Estimates for ideal, clean interfaces

At the ML-estimated r²SCAN+rVV10 level, Pm-3m NbIr3(110) on P63/mcm Zr5Ge3(10-10) shows a separation work of 5.4 J m-2.

At the ML-estimated r²SCAN+rVV10 level, Au (111)/AlN (10−10) (remark: this method failed its lab check) shows an ideal work of separation (W_sep) of 1.88 J m-2.

According to ML-estimated r²SCAN+rVV10, Sr (001)/baddeleyite-structured ZrO2 (111) (remark: this method failed a lab check: a work of adhesion's change between two substrates) has an ideal work of separation (W_sep) of 0.83 J m-2.

At the ML-estimated r²SCAN+rVV10 level, Na (110)/VC (001) (remark: this method has passed no lab check, and failed one on pairs that react) shows an ideal work of separation (W_sep) of 1.13 J m-2.